Properties predicted by machine learning (not first-principles results).

calcium-ferrite-type NaFeSnO4 by ML-r2SCAN+U (remark: without LO-TO splitting) -> ω_max(Γ) 723 1/cm
hexagonal H1 S1 Sc1 in P63/mmc, 300 K by ML-r2SCAN+rVV10 -> κ_lat without phonon-isotope scattering 21.5 W m⁻¹ K⁻¹
tetragonal Ca1 Mg1 Mo2 O8 in I-4m2 by ML-r2SCAN -> estimated bandgap 3.96 eV
AlxGa1−xAs (x = 0.125)/GaAs1−xPx (x = 0.1875) heterostructure, strained to GaAs0.75P0.25 (001) by ML-HSE06 + SOC (remark: this method failed a lab check) -> conduction band lineup (GaAs0.8125P0.1875 measured from Al0.125Ga0.875As) 0.03 eV
rhombohedral Ge2 S1 Sc2 Te5 in R3m, (10-14) facet by ML-r2SCAN+rVV10 -> surface energy 0.40 J/m^2
cubic Ir in Fm-3m, dilute-limit Co incorporation by ML-r2SCAN -> solution energy relative to the elemental solute 0.12 eV
tetragonal Ba5 Bi2 O2 in P4/mmm by ML-r2SCAN -> K0 37.7 GPa
trigonal MgCl2 (0001)/TiO2 (101) (P42/mnm) interface by ML-r2SCAN+rVV10 with HSE06 band edges -> valence band lineup (MgCl2 measured from TiO2) -1.48 eV